{"compound": "ZrPdZn(0 1 0) slab", "space_group": "Cmcm", "method": "ML-r2SCAN meta-GGA", "surface energy σ [J/m2]": 1.7}
{"compound": "Sr2Fe4CP3", "space_group": "Amm2", "system": "(100) surface", "method": "ML-r2SCAN meta-GGA", "surface energy σ [J/m2]": 1.2}
{"compound": "MgPdPt2B", "space_group": "P4/mmm", "system": "(104) surface", "method": "ML-r2SCAN meta-GGA", "surface energy σ [J/m2]": 1.3}
{"compound": "Pt2CoGe(0 0 1) slab", "space_group": "C2/m", "method": "ML-r2SCAN meta-GGA", "surface energy σ [J/m2]": 1.3}
{"compound": "Rb2AcPuTe4(1 0 0) slab", "space_group": "P2/m", "method": "ML-r²SCAN+rVV10", "surface energy σ [J/m2]": 0.4}
{"compound": "Tl2SnSe3(1 0 -2) slab", "space_group": "P21/m", "method": "ML-r2SCAN meta-GGA", "surface energy σ [J/m2]": 0.2}
{"compound": "LaY3Ag2", "space_group": "P4/mmm", "system": "(100) surface", "method": "ML-r2SCAN meta-GGA", "surface energy σ [J/m2]": 1.1}
{"compound": "KPt(1 1 0) slab", "space_group": "Fm-3m", "method": "ML-r2SCAN meta-GGA", "surface energy σ [J/m2]": 0.3}
{"compound": "Cu2O(SeO4)", "space_group": "C2/m", "system": "(1 0 -1) surface", "method": "ML-r²SCAN+U", "surface energy σ [J/m2]": 0.3}
{"compound": "Cu3Ti3S8(10-14) slab", "space_group": "R-3m", "method": "ML-r2SCAN meta-GGA", "surface energy σ [J/m2]": 0.5}
{"compound": "SmNbN2", "space_group": "Pnma", "system": "(110) surface", "method": "ML-r2SCAN meta-GGA", "surface energy σ [J/m2]": 1.7}
{"compound": "CrRh4Pt4(2 1 1) slab", "space_group": "I4/mmm", "method": "ML-r2SCAN meta-GGA", "surface energy σ [J/m2]": 2.3}
{"compound": "Rb2S", "space_group": "Pnma", "system": "(001) surface", "method": "ML-r2SCAN meta-GGA", "surface energy σ [J/m2]": 0.3}
{"compound": "Mg2ThSiN4(01-11) slab", "space_group": "P3121", "method": "ML-r2SCAN meta-GGA", "surface energy σ [J/m2]": 1.6}
{"compound": "C15H14FeO4", "space_group": "Cc", "system": "(11-1) surface", "method": "ML-r2SCAN meta-GGA", "surface energy σ [J/m2]": 0.1}
{"compound": "MgYAlGeO6(0 0 1) slab", "space_group": "P21", "method": "ML-r²SCAN+rVV10", "surface energy σ [J/m2]": 1.8}